Machine-learning estimates, not calculations

We ran ML-predicted HSE06 on a nearest-neighbor pair of niobium replacing a gallium atom and a Ge_Ga substitution in wurtzite GaN and found that its binding energy of the +3 complex is -0.88 eV.
We ran ML-estimated HSE06 on La on Hf's site next to S on O's site in o-HfO2 (space group Pca21) and found that its pair binding energy at total charge +1 is 0.81 eV.
We ran surrogate HSE06 on substitutional Zr on the Mg site adjacent to substitutional Cl on the O site in periclase (MgO) and found that its complex binding energy for total charge +3 is -1.03 eV.
We ran ML-HSE06 on substitutional S on the N site next to the Mo_Al substitutional defect in 2H-AlN and found that its fixed-charge binding energy for Mo_Al(-1) + S_N(0) → Mo_Al–S_N(-1) is 1.72 eV.
We ran ML-predicted HSE06 on one O atom in an interstitial position adjacent to the K interstitial in monoclinic Ga2O3 and found that its binding energy (positive if they attract) (K_i(+1) + O_i(-2) → K_i–O_i(-1)) is 1.57 eV.
We ran ML-HSE06 on the S_O-N_i pair in monoclinic ZrO2 and found that its binding energy (positive if they attract) (S_O(0) + N_i(-2) → S_O–N_i(-2)) is 0.18 eV.
When the nearest-neighbour configuration of an extra Li atom between lattice sites and the B_Be substitutional defect in wurtzite BeO is calculated with ML-predicted HSE06, the binding energy for all-neutral constituents is 4 eV.
When a carbon atom at an interstitial site next to a Fe_i interstitial in fluorite CeO2 is calculated with ML-HSE06, the binding energy associated with C_i(+4) + Fe_i(+1) → C_i–Fe_i(+5) is -0.17 eV.